These calculated values have been blurred a little, so none is exact.

Modelling substitutional Si on the Al or Ga site at the AlAs/GaAs(001) heterointerface (1.56×10¹⁴ atoms/cm²) with approximate r2SCAN meta-GGA, one finds that the E(Ga site, 8th atomic layer of GaAs) − E(main interface site) is -0.02 eV.
As for GdB6 on In2AsP(001) (remark: this method failed its lab check; 4f levels left out), the φBn with approximate r2SCAN with HSE06 band edges comes out at about -0.3 eV.
In the case of Σ7(123) Mo GB + V_Mo (tight site, 2× cell), the mean segregation energy ΔE_seg per point defect from approximate HSE06 (Ansatz, on a learned potential's structure, coarse mesh) is about -1.9 eV.
Applied to Sn_Si in the film at the a-Ti₀.₆₂Si₀.₃₈/Si interface (sample 2, site 8, neighbors: 8 Ti, 1 Si), approximate HSE06 + spin-orbit coupling gives the segregation energy ΔE_seg vs. bulk as 0.78 eV.
For Ge on Ga's site next to S on O's site in β-Ga2O3 (C2/m), we find the approximate r2SCAN meta-GGA lowest total energy found for defects 4.29 Å apart minus that of the nearest pair in the +1 charge state to be about -0.08 eV.
Approximate r2SCAN meta-GGA E_seg (from bulk Si) for Zn_Ge or Zn_Si at the interface between Si and the Si₀.₇₅Ge₀.₂₅(001) substrate (0.83×10¹⁴ atoms/cm²) (remark: the alloy is an ordered stand-in): -0.2 eV.
Using approximate r2SCAN (VASP, relaxed), we find that the change in electron Schottky barrier height for B for Ge in plane 2 (site 2, with 4 Ge as neighbours) at a contact of amorphous Ti0.50Ge0.50 on Ge, sample 1 is 0.18 eV.
Method: approximate HSE06 hybrid DFT; property: segregation energy E_seg from the GaAs interior; structure: an interstitial Li atom at the GaAs-on-Ge(001) interface (1.55×10¹⁴ atoms/cm²); value: about -0.25 eV.
Approximate r2SCAN meta-GGA | Bi replacing N at the interface between In₀.₂₅Ga₀.₇₅N and the GaN(0001) substrate (2.85×10¹⁴ atoms/cm²) | segregation energy E_seg from the GaN interior | -0.8 eV
The value we adopt for the approximate r2SCAN (Ansatz, unrelaxed) segregation energy ΔE_seg vs. bulk of B for Ge in plane 2 (site 3, with 1 Ge and 3 Si as neighbours) at a contact of amorphous Ti0.33(Si,Ge)0.67 on Si0.5Ge0.5, sample 1 is -0.23 eV.
In the case of B migration by the vacancy mechanism in SiC (P63mc, 4H, on Si's site, paired with a vacancy of Si, charge -2, unpaired electrons: 3), the energy at the top of the highest solute-atom jump from approximate HSE06 hybrid DFT is 3.40 eV.
With approximate HSE06 hybrid DFT, the charge-state transition level (5+/3+) referenced to the VBM for the Hf-N pair (Hf(Y)–N(O)) in bixbyite yttrium oxide (remark: Hf_Y–N_O(+5) may not be converged) is about 0.1 eV.
For H in an interfacial interstitial site of the Ge-on-Si(111) heterostructure (1.95×10¹⁴ atoms/cm²), we find the approximate r2SCAN meta-GGA transfer energy from bulk Si to bulk Ge to be about 0.00 eV.
